Formula & Theory & Remark & Schottky barrier Φ$_n$ [eV] \\
\hline
TiGe$_2$ on 3C-SiC(100) & ML-r2SCAN with HSE06 band edges & this method failed a lab check & 0.33 \\
NiBi$_2$ on 3C-SiC(100) & ML-r2SCAN with HSE06 band edges & this method failed a lab check & 0.66 \\